# A fitted model's guesses for known or invented materials (not calculations)

We ran ML-r²SCAN+U on Cr1 Fe1 O6 W1 (space group P-31c) (remark: without LO-TO splitting) and found that its maximum zone-center phonon frequency (no LO-TO splitting) is 811 cm-1.